Within ML-r2SCAN meta-GGA, NaBaIrH₆ (space group F4̄3m, cubic) is found to have an electron polaron mass of 1.47 m_e.

Within ML-r2SCAN meta-GGA, Y₄RhSn₁₂ (space group Im3̄m, cubic) is found to have an interband ε2 at 5 eV of 7.24.